crystal, space group, system, theory, remark, result
Sn₈Ag₃Sb₉P, "Immm, #71", -, ML-r²SCAN, -, B_0 55 GPa
LiIn4AlS8, F-43m, S on In's site, ML-r2SCAN with HSE06 band edges, further charges may be stable, (1+/0) thermodynamic transition level above the valence band edge 1.24 eV
Ag₈Pt₃₃Ni₁₈Mg, "P3̄m1, #164", (101̄1) facet, ML-r²SCAN, -, workfunction 4.84 eV
Ge₀.₇₈₁₂₅Si₀.₂₁₈₇₅/Ga₀.₆₂₅Al₀.₃₇₅Sb heterojunction grown on Ge(110), -, -, ML-HSE06 with spin–orbit coupling, this method failed a lab check, valence band offset ΔE_v (positive if lower in Al₀.₃₇₅Ga₀.₆₂₅Sb) -0.55 eV
Cu3Au(111) on Mo2N(100) (anti-anatase structure), -, -, ML-r2SCAN+rVV10, this method failed a lab check, ideal work of separation 2.90 J m⁻²
AuPtLaSr₃, "P4/mmm, #123", -, ML-r2SCAN+rVV10, -, ω_p 2.89 eV
a-In₂Zn₂O₅ in contact with 4H-SiC, -, -, ML-r2SCAN with hybrid band edges, a learned potential made the glass; this method failed a lab check, conduction-edge offset (In₂Zn₂O₅ relative to 4H-SiC) -1.85 eV
Y4Mg2GaIn, R-3m, -, ML-r²SCAN, -, B_0 55 GPa
Y11GeW12O48, P1, -, ML-r2SCAN+U, without LO-TO splitting, maximum zone-center phonon frequency (no LO-TO splitting) 870 cm⁻¹
Cs₃Si₉Sn₄Po₃, "P2₁2₁2₁, #19", -, "ML-r2SCAN, quasi-harmonic to first order", -, direction-averaged linear expansion coefficient α_L(300 K) computed with the r2SCAN functional 13.7 ×10⁻⁶ K⁻¹
amorphous As11Te71Se18, -, -, ML-r2SCAN with HSE06's shift, a learned potential made the glass; this method failed a lab check, predicted E_g (Tauc) 0.60 eV
a-In₁₅As₃₂Te₅₃ (at.%), -, -, ML-r2SCAN with HSE06's shift, a learned potential made the glass; this method failed a lab check, predicted E_g (Tauc) 0.75 eV
SrNdAlO4, Cmcm, (010) surface, an ML model of the study of adsorption in HSE06+D4 (starting from r2SCAN's structures), -, E_ads of H₂O (HSE06+D4) -1.05 eV
GaReO5, Pnma, -, ML-r²SCAN, -, ε_inf 3.07
ZrAgLiF₆, "P312, #149", -, ML-HSE, -, predicted electronic band gap 5.49 eV
β-Ga₀.₇₅Al₁.₂₅O₃/β-Ga₁.₂₅Al₀.₇₅O₃ heterojunction grown on β-Ga₂O₃(001), -, -, an ML model of a dielectric-dependent hybrid with spin–orbit coupling, this method failed a lab check, conduction band offset ΔE_c (positive if lower in β-Al₁.₂₅Ga₀.₇₅O₃) -0.47 eV